Estimated by a model fitted to DFT

| Crystal | Space group | Case | Theory | Result |
|---|---|---|---|---|
| beta-SiC | - | B on the C sublattice as a nearest neighbour of the K interstitial | ML-estimated HSE06 | pair binding energy for a Fermi level at the conduction band's bottom 0.88 eV |
| monoclinic HfO2 | - | Cu on Hf's site next to interstitial H | ML-predicted HSE06 | binding energy, neutral complex from neutral partners 5.52 eV |
| monoclinic ZrO2 | - | Cu_Zr-F_O complex | ML-predicted HSE06 | complex binding energy for total charge +2 0.15 eV |
| α-Al2O3 | R-3c | iron atom occupying an aluminum site paired with a vacant oxygen site | ML-estimated HSE06 | neutral-state association energy 1.69 eV |
| β-Ga2O3 | - | single Na atom replacing Ga with Cu at an interstitial site as its nearest neighbour | ML-HSE06 | binding energy (positive if they attract) (Fermi level at the conduction band's bottom) 1.27 eV |